Properties predicted by machine learning for real and hypothetical materials (not calculations)

[ML-r²SCAN] amorphous Mg53Si47 oxynitride with 38% N (remark: a learned potential made the glass): formation energy = -2.18 eV/atom
[ML-r²SCAN] Au₂Bi₄O₁₂Pb₃ (P1), at 300 K: kL (no isotope scattering) = 0.98 W m⁻¹ K⁻¹
[ML-r2SCAN with HSE06 band edges] O₈SiZr₃ (I-42m), Al substitutional on Zr (remark: further charges may be stable): (0/1-) acceptor level above the valence band = 0.94 eV
[ML-HSE] Cu2BeGeS4 (I-42m): electronic dielectric constant = 6.63